Estimates for ideal, clean interfaces

hexagonal beryllium(0001)/cubic zinc gallate (100) interface
functional: surrogate r²SCAN+rVV10
remark: this method failed a lab check: work of separation
interfacial work of separation: 2.7 J m⁻²

orthorhombic thallium iodide (010)/tetragonal tin dioxide (100) interface
functional: surrogate r²SCAN+rVV10
interfacial work of separation: 0.4 J m⁻²

Pm-3m Fe4N(110) on Pnma Ni2Ge(100)
functional: surrogate r²SCAN+rVV10
interfacial work of separation: 4.2 J m⁻²

Im-3m Cr(100) on Pm-3m SmRh(100)
functional: surrogate r²SCAN+rVV10
interfacial work of separation: 4 J m⁻²

cubic copper(111)/orthorhombic barium titanate (100) interface
functional: surrogate r²SCAN+rVV10
remark: this method failed a lab check: work of separation
interfacial work of separation: 1.2 J m⁻²

tetragonal ditungsten boride (101)/cubic HoTl(110) interface
functional: surrogate r²SCAN+rVV10
interfacial work of separation: 3.5 J m⁻²

rhombohedral PtCoO2(0001)/rhombohedral antimony triiodide (0001) interface
functional: surrogate r²SCAN+rVV10
remark: this method failed a lab check: work of separation
interfacial work of separation: 1.8 J m⁻²

tetragonal zirconium silicate (110)/orthorhombic thallium(III) fluoride (010) interface
functional: surrogate r²SCAN+rVV10
interfacial work of separation: 1.4 J m⁻²

Pm-3m ScRh3(100) on I41/amd ThCl4(001)
functional: surrogate r²SCAN+rVV10
remark: this method failed a lab check: work of separation
interfacial work of separation: 1 J m⁻²

orthorhombic SrSn(010)/tetragonal Sm2O2Te(101) interface
functional: surrogate r²SCAN+rVV10
remark: this method failed a lab check: work of separation
interfacial work of separation: 0.7 J m⁻²

tetragonal Hf3Ge2(100)/cubic SrHg(100) interface
functional: surrogate r²SCAN+rVV10
interfacial work of separation: 1.9 J m⁻²

cubic YbPd(110)/hexagonal ruthenium(0001) interface
functional: surrogate r²SCAN+rVV10
interfacial work of separation: 3.1 J m⁻²

cubic LaZn(111)/rhombohedral SmSI(0001) interface
functional: surrogate r²SCAN+rVV10
remark: this method failed a lab check: work of separation
interfacial work of separation: 1 J m⁻²

cubic PtAl(111)/cubic rubidium hexachloroplatinate (111) interface
functional: surrogate r²SCAN+rVV10
remark: this method failed a lab check: work of separation
interfacial work of separation: 0.9 J m⁻²

film of tungsten(110) on CuAl2-type dinickel boride (112)
functional: surrogate r²SCAN+rVV10
remark: this method has passed no lab check, and failed one on pairs that react
interfacial work of separation: 5.1 J m⁻²

Fm-3m Cu(111) on Pnma BaI2(100)
functional: surrogate r²SCAN+rVV10
remark: this method failed a lab check: work of separation
interfacial work of separation: 0.6 J m⁻²

cubic nickel(111)/cubic calcium fluoride (111) interface
functional: surrogate r²SCAN+rVV10
remark: this method failed a lab check: work of separation
interfacial work of separation: 0.6 J m⁻²

hexagonal YCo5(11-21)/cubic strontium selenide (100) interface
functional: surrogate r²SCAN+rVV10
remark: this method failed a lab check: work of separation
interfacial work of separation: 1.4 J m⁻²

orthorhombic zinc orthostannate (001) [spinel (100)]/tetragonal Cu2ZnGeTe4(100) interface
functional: surrogate r²SCAN+rVV10
interfacial work of separation: 0.5 J m⁻²

cubic barium oxide (100)/tetragonal bismuth oxytelluride (101) interface
functional: surrogate r²SCAN+rVV10
interfacial work of separation: 0.8 J m⁻²

cubic barium fluoride (111)/cubic zinc sulfide (111)B interface
functional: surrogate r²SCAN+rVV10
interfacial work of separation: 0.5 J m⁻²

orthorhombic molybdenum diphosphide (021)/tetragonal barium tritelluride (100) interface
functional: surrogate r²SCAN+rVV10
remark: this method failed a lab check: work of separation
interfacial work of separation: 1.2 J m⁻²

tetragonal iridium oxide (101)/orthorhombic magnesium tetraboride (001) interface
functional: surrogate r²SCAN+rVV10
remark: this method failed a lab check: work of separation
interfacial work of separation: 4.2 J m⁻²

Fm-3m HfN(100) on Fm-3m ThN(100)
functional: surrogate r²SCAN+rVV10
interfacial work of separation: 1.5 J m⁻²